formula  space group  case  functional  remark  result
Y14Cd7Ag2Te22  P-3m1  (10-12) surface  ML-r²SCAN  -  γ_surf 0.46 J/m^2
NaNbO3/Pb0.5Sr0.5HfO3 interface, strained to SrTiO3 (001)  -  -  an ML model of a dielectric-dependent hybrid with spin–orbit coupling  this method failed a lab check  E_v(NaNbO3) - E_v(Sr0.5Pb0.5HfO3) -1.03 eV